compound & functional & interface energy per unit area [J m-2] \\
\hline
Zr6FeAl2 on BP(110) & ML-r2SCAN meta-GGA & 0.25 \\
BePd/F-terminated diamond(001) interface & ML-r2SCAN meta-GGA & -2.84 \\
Nb6C5/α-Ga2O3(11-20) interface & ML-r2SCAN meta-GGA & -0.51 \\
ErS on CdZnTe2(001) & ML-r2SCAN meta-GGA & -0.14 \\